Predictions of a model fitted to DFT for real and hypothetical materials.

Crystal & Space group & Case & Functional & Result \\
\hline
Ge$_{1-x}$Sn$_x$ (x = 0.09375)/In$_x$Al$_{1-x}$As (x = 0.25) heterojunction, (001) orientation, at the in-plane lattice constant of InP & - & - & ML-HSE06+SOC & predicted energy gap of Ge$_{0.90625}$Sn$_{0.09375}$ 0.209 eV \\
Ga2GeO5 & R-3m & at 300 K & ML-r2SCAN & phonon frequency below which 50% of the heat is carried 69.5 cm^-1 \\